Estimates, from a fitted model

For each compound: ML-estimated compression modulus [GPa]; ML-estimated volume per atom [Å³]
Cr15S19: 76, 16.11
YCo10W2: 197, 12.71
Mn1.73Ni0.7Fe0.47Ca0.12Y1.98Si3O12: 138, 11.56
Nb3BrF6: 48.7, 15.55
NiIr7: 325, 13.86
RbSc0.995Cr0.005SiO4: 90, 14.19
Ba3IrH5: 35.9, 18.99
SrPdPb4: 48.7, 27.4
Er2Ti1.94V0.06O7: 206, 11.58
Zr2CO: 216, 12.60
Y2TaNbO8: 168, 12.28
tetragonal Ta2P (I4/mcm): 233, 15.57
Cs3N: 10.3, 43.8
Hf0.98Te0.02C0.967: 237, 12.89
CrMoO4: 203, 10.44
AgAs3SO11: 59, 13.04
RhSi3: 135, 14.54
Ag1.46Fe1.54Sn: 98, 16.34
Hf0.61Ti0.39Se2: 37.7, 23.5
FeBrO: 32.6, 18.41
Al4GaSb5: 57, 28.9
KZnBr3: 14.3, 31.0
NdP4IO12: 49.1, 14.82
orthorhombic Bi0.13In0.87O2H (Pmn21): 107, 10.42